Machine-learning estimates, not calculations

Crystal; Symmetry; System; Functional; Remark; Result
Al2O3; -; 0 state of Mg in interstitial configuration, θ-phase; estimated r2SCAN; -; long-range migration barrier 0.59 eV
YF3; -; diffusing N interstitials in the -1 charge state, orthorhombic; ML-estimated r2SCAN; -; energy barrier for diffusion (excluding formation) 0.81 eV
wurtzite GaN; -; first-neighbour pair formed by interstitial O and Fe on the Ga sublattice; ML-predicted HSE06; shallow levels aren't counted; 0/-2 ionization level above the VBM 2.51 eV
C-type Y2O3; -; complex of hafnium on the yttrium site and selenium replacing an oxygen atom; ML-HSE06; shallow levels aren't counted; transition level below conduction band (0/-1) 0.41 eV
low quartz (SiO2); -; P substituting for Si next to the I-on-O substitution; ML-estimated HSE06; -; pair binding energy (I_O(0) + P_Si(-1) → I_O–P_Si(-1)) 1.66 eV
LiTaO3; -; Fe interstitial with charge 0, rhombohedral; ML-r2SCAN; -; migration barrier 0.82 eV
TiN; Fm-3m; Pd_N + V_N complex, rock-salt; estimated r2SCAN; -; diffusion barrier 3.38 eV
bulk 2H-WS2; -; nearest-neighbor pair of a Sn atom occupying a W site and As replacing a S atom; estimated HSE06; shallow levels aren't counted; transition level above valence band (0/-1) 0.37 eV
4H-SiC; -; complex of boron in place of one silicon atom and a F_i interstitial; estimated HSE06; -; pair binding energy for a Fermi level at the conduction band's bottom -0.52 eV
rock-salt MgO; -; N_O substitutional defect and Re substituting for Mg side by side; ML-predicted HSE06; shallow levels aren't counted; +1/0 ionization level above the VBM 4.19 eV
crystalline InGaZnO4, with Ga and Zn ordered in rows; -; Hf_Zn-O_i complex; surrogate HSE06; -; reaction energy gain for Hf_Zn(+2) + O_i(-2) → Hf_Zn–O_i(0) 2.29 eV
zinc-blende GaAs; -; Si on the As sublattice next to an interstitial Li atom; ML-estimated HSE06; -; stabilization energy of the pair in Si_As(-1) + Li_i(+1) → Si_As–Li_i(0) 0.37 eV
monoclinic ZrO2; P21/c; Sr on Zr's site next to W on Zr's site; ML-predicted HSE06; -; binding energy when E_F lies at the conduction band's bottom -0.23 eV
hexagonal La2O3; P-3m1; Ta occupying one La site paired with N on the O sublattice at nearest-neighbour distance; surrogate HSE06; shallow levels aren't counted; thermodynamic 0/-1 level above the valence band 4.56 eV
zinc-blende ZnS; -; first-neighbour pair formed by an extra Ni atom between lattice sites and substitutional Mg on the Zn site; estimated HSE06; -; reaction energy gain for Mg_Zn(0) + Ni_i(+1) → Mg_Zn–Ni_i(+1) 0.12 eV
Si2N2O; Cmc21; Mg on the Si sublattice directly beside an empty O lattice site; ML-HSE06; shallow levels aren't counted; position of the +1/0 level above the VBM 0.51 eV
Hf0.5Zr0.5O2 in hafnia's polar orthorhombic form, with Hf and Zr in alternate (001) planes; -; P at a site normally held by Zr and the Cd_Zr substitutional defect side by side; ML-predicted HSE06; -; reaction energy gain for Cd_Zr(-1) + P_Zr(+1) → Cd_Zr–P_Zr(0) 0.75 eV
diamond (C); -; interstitial Cu beside a Mg atom occupying a C site; estimated HSE06; -; binding energy of the neutral pair 4.75 eV
SnO; P4/nmm; migration of interstitial S, tetragonal, charge +2; ML-estimated r2SCAN; -; migration barrier 0.86 eV
hafnon, HfSiO4; -; one W atom in place of a host Hf atom with La at a site normally held by Si as its nearest neighbour; surrogate HSE06; shallow levels aren't counted; 0/-1 level, VBM-referenced 4.11 eV
Si; -; diffusing Pd interstitials in charge state +2, diamond-cubic; ML-predicted r2SCAN; -; long-range migration barrier 0.63 eV
fluorite-type CoSi2; -; Cl on Co moving with a neighbouring V_Co; surrogate r2SCAN; -; diffusion barrier 3.01 eV
cubic CeO2; -; Al on Ce's site next to Sn on Ce's site; ML-estimated HSE06; -; charge-neutral pair binding energy 0.37 eV
zinc-blende ZnSe; -; Be_i-Fe_i complex; ML-predicted HSE06; -; pair binding energy at total charge +3 -0.63 eV